{"formula": "hexagonal Zr", "sg": "P6/mmm", "case": "isolated Cu impurity", "xc": "ML-r2SCAN meta-GGA", "heat of solution from its element [eV]": 0.56}
{"formula": "Be4Si", "sg": "R-3m", "xc": "ML-r2SCAN, from the Fermi surface", "mean plasma frequency [eV]": 9.03}
{"formula": "glassy Co₄₆Fe₃₆La₁₂Ta₆ (at.%)", "xc": "ML-r2SCAN meta-GGA", "remark": "a learned potential made the glass", "formation energy [eV/atom]": 0.08}
{"formula": "orthorhombic Nd₂Mg(SeO₄)₂(TeO₃)₂", "sg": "Pnc2", "xc": "ML-r2SCAN meta-GGA", "remark": "4f levels left out", "predicted band gap [eV]": 4.20}
{"formula": "junction between In₀.₁₂₅Al₀.₀₆₂₅Ga₀.₈₁₂₅As and In₀.₄₃₇₅Al₀.₄₃₇₅Ga₀.₁₂₅As (substrate: Al₀.₆₈₇₅Ga₀.₃₁₂₅P(001))", "xc": "ML-HSE06 + SOC", "remark": "this method failed a lab check", "electron barrier from the first layer into the second [eV]": -0.15}
{"formula": "cubic Ba₆Ni₂₅O₂₇", "sg": "Pm3̄m", "xc": "ML-r2SCAN meta-GGA", "formation energy [eV/atom]": -1.35}
{"formula": "monoclinic Cu₂ZnP₈ (1 0 0)", "sg": "P2₁/c", "xc": "ML-r2SCAN+rVV10", "surface energy [J/m2]": 0.66}
{"formula": "cubic Ca₃Mg₃Te₂O₁₂", "sg": "Ia3̄d", "case": "Eu replacing Mg", "xc": "ML-HSE06 hybrid DFT", "remark": "further charges may be stable", "transition level above valence band (+1/0) [eV]": 3.37}